Machine-learning estimates.

ML-r²SCAN predicts that Y4Sc4Ga8AgAu7 (Cm, no. 8) has a shear modulus of 48.3 GPa.
ML-r²SCAN gives Ti3TaC (C2/m) a shear modulus of 64 GPa.
ML-r²SCAN gives C14H20N2O10 (P-1, no. 2) a shear modulus of 8.2 GPa.
ML-r²SCAN predicts that Ti10Co2Ni6RuPt (P3m1, no. 156) has a shear modulus of 56 GPa.
ML-r²SCAN predicts that MgHfPdCu (Fmmm, no. 69) has a shear modulus of 40.1 GPa.
ML-r2SCAN+rVV10 predicts that MnCoSi2 (P4/mmm, no. 123) has a shear modulus of 128 GPa.
ML-r²SCAN predicts that Ag3As (I4/mmm, no. 139) has a shear modulus of 20.7 GPa.
ML-r²SCAN predicts that Mg10Ta3Nb2Ir15 (P-3) has a shear modulus of 101 GPa.
ML-r²SCAN gives CuGa2W6 (Immm, no. 71) a shear modulus of 118 GPa.
ML-r²SCAN predicts that K2BaAu2C6 (P-1, no. 2) has a shear modulus of 17.3 GPa.
ML-r²SCAN predicts that NaTi6FeSn2O18 (P-1) has a shear modulus of 69 GPa.
ML-r2SCAN+rVV10 gives Ca3Cu3Ga8 (P21/m, no. 11) a shear modulus of 44.6 GPa.
ML-r²SCAN predicts that BaAg2Bi2O6 (P1, no. 1) has a shear modulus of 22.9 GPa.
ML-r²SCAN predicts that CsScF4 (Ama2, no. 40) has a shear modulus of 17.0 GPa.
ML-r2SCAN+rVV10 gives BaP5 (P21/m, no. 11) a shear modulus of 22.8 GPa.
ML-r2SCAN+U predicts that CaNiO2 (Fd-3m) has a shear modulus of 87 GPa.
ML-r²SCAN gives TlWO4 (P21/c, no. 14) a shear modulus of 29.5 GPa.
ML-r2SCAN+rVV10 gives Ca3PbSeS3 (Pm, no. 6) a shear modulus of 35.2 GPa.
ML-r²SCAN gives Ge2Mo3O13 (P1) a shear modulus of 38.3 GPa.
ML-r²SCAN predicts that Zr4Ir3Pd (Pm, no. 6) has a shear modulus of 44.5 GPa.
ML-r2SCAN+U predicts that PbCu3V2O8Cl2 (P-1, no. 2) has a shear modulus of 30.8 GPa.
ML-r²SCAN gives Hf2W4Al3C3 (C2/c) a shear modulus of 129 GPa.
ML-r²SCAN gives LuHf2ZrN5 (Cm, no. 8) a shear modulus of 100 GPa.
ML-r²SCAN gives Pt2AsSi (P21/c, no. 14) a shear modulus of 50 GPa.